Estimated by a model fitted to DFT

Within surrogate HSE06, a complex of substitutional nitrogen on the oxygen sublattice and tantalum on the aluminum site in corundum (Al2O3) is found to have a pair binding energy (N_O(-1) + Ta_Al(0) → N_O–Ta_Al(-1)) of 0.36 eV.
Te on C's site next to interstitial vanadium (V, which isn't a vacancy) in 4H-SiC in P63mc was studied in ML-estimated hybrid DFT (HSE06), where its binding energy of the complex for (Te<sub>C</sub>–vanadium<sub>i</sub>)[1+] formed from Te<sub>C</sub>[1+] + vanadium<sub>i</sub>[0] (> 0 is attractive) equals 1.35 eV.
Within estimated HSE06, a complex of Na at a Si site and a Sn_Si substitution in alpha-quartz SiO2 in P3221 is found to have a reaction energy gain for Na_Si(-1) + Sn_Si(0) → Na_Si–Sn_Si(-1) of 1.01 eV.
Within surrogate HSE06, the first-neighbour pair formed by the Cr_i defect and Ge substituting for B in cubic BN is found to have a binding energy (positive if they attract) (Ge_B(+1) + Cr_i(+2) → Ge_B–Cr_i(+3)) of -1.47 eV.